# Estimates from a network trained on simulations for known or invented materials (not simulated directly)

We ran ML-r2SCAN+rVV10 on ML WSi$_2$N$_4$ on a HfN(100) electrode and found that its ideal work of separation (unrelaxed) is 0.7 J/m².
When the interface of ZnS$_{1-x}$Se$_x$ (x = 0.5625) with In$_{0.3125}$Al$_{0.6875}$As$_{0.6875}$P$_{0.3125}$, (001) orientation, at the in-plane lattice constant of GaAs is calculated with ML-HSE06 + spin-orbit coupling (remark: this method failed a lab check), the VBO (first layer − the second layer) is -0.7 eV.
When ZrSi(010) on top of GeSb$_2$Te$_4$(0001) is calculated with ML-r2SCAN+rVV10 with HSE06 band edges (remark: this method failed a lab check), the electron barrier height is 0.0 eV.
When monoclinic Ba$_3$InBi in C2/m is calculated with ML-HSE, the estimated band gap is 0.0 eV.
We ran ML-r2SCANh on monoclinic KFe$_4$HC$_{13}$O$_{13}$ in Cc (remark: without LO-TO splitting) and found that its highest optical phonon frequency at Γ is 2688 cm-1.
When V14Mo14O76Se in R3 is calculated with ML-r2SCAN+rVV10, the conduction-band effective mass is 2.7 m₀.
We ran ML-r2SCAN+rVV10 on the (001) face of monoclinic Mg$_2$SiTe$_2$Se$_2$ in P2$_1$/m (from the bulk band edges) and found that its ionisation energy is 5.5 eV.
We ran ML-r²SCAN on an isolated Ti impurity in fcc Cu and found that its enthalpy of solution from the pure element is 0.3 eV.
When Ca5Nb4O15 in P-3c1 is calculated with ML-GW (G0W0 from r2SCAN), the estimated band gap is 5.0 eV.
When SbAsO4 in P-1 is calculated with ML-r2SCAN+rVV10, the hole effective mass m$_h$* is 1.7 m₀.
We ran ML-r2SCAN and HSE06 on monoclinic AgRu(SO$_4$)$_2$ in C2/m and found that its optical permittivity ε$_{opt}$ is 3.2.
We ran ML-HSE on cubic Fe$_6$Al$_2$H in Fm-3m and found that its estimated band gap is 0.0 eV.
When Ca2IrAuN in P4/mmm is calculated with ML-r²SCAN, the modulus of rigidity (G) is 46 GPa.
We ran ML-r2SCAN+rVV10 on monolayer TiS3 on As(01-12) and found that its ideal work of separation (unrelaxed) is 0.4 J/m².
When melt-quenched amorphous Ge$_{0.51}$Ti$_{0.44}$Ba$_{0.05}$O$_x$ is calculated with ML-r²SCAN (remark: a learned potential made the glass), the static relative permittivity is 12.
When double-layer MoS$_3$ is calculated with ML-r2SCAN+rVV10 (remark: this method failed a lab check), the W$_{sep}$ is 0.32 J/m².
We ran ML-r²SCAN on monoclinic Pb$_2$Ge(WO$_3$)$_4$ in P2$_1$/c (evaluated at temperature T = 300 K) and found that its lattice thermal conductivity κ$_{pure}$ of isotopically pure material is 2.6 W/m·K.
When Pt3Ru on amorphous Al2O3 with 2 O/nm² between them is calculated with ML-r²SCAN (remark: a learned potential made the glass), the work of separation W$_{sep}$ without relaxation is 1.6 J/m².
When Mg on Hf's site in Ca2HfO4 in Pbam is calculated with an ML model of the study of a defect (r2SCAN, against HSE06's band edges) (remark: further charges may be stable), the ΔE$_f$ of the defect at midgap under optimal growth conditions for its formation is 0.3 eV.
When the (210) surface of Ti2VAuN in P4/mmm is calculated with ML-r²SCAN, the E$_{vac}$ − E$_F$ is 3.7 eV.
When hexagonal Ca$_4$MnZn$_3$Cu$_{18}$Au$_6$ in P6$_3$/mmc is calculated with ML-r²SCAN, the bulk modulus B is 109 GPa.
When the (010) surface of Ag3SbSe4 in Pmn21 is calculated with ML-r2SCAN+rVV10, the ionisation energy is 5.5 eV.
We ran ML-r²SCAN on IrSbP in Pbca (temperature: 300) and found that its directionally averaged lattice thermal conductivity κ$_l$ at room temperature for a monoisotopic composition (Peierls–Boltzmann equation, r2SCAN) is 28 W/m·K.
We ran ML-HSE06 + spin-orbit coupling on the interface of GaAs with In$_x$Al$_{1-x}$P (x = 0.375), (110) orientation, at the in-plane lattice constant of GaAs$_{0.34}$P$_{0.66}$ (remark: this method failed a lab check) and found that its VBO (first layer − the second layer) is 0.9 eV.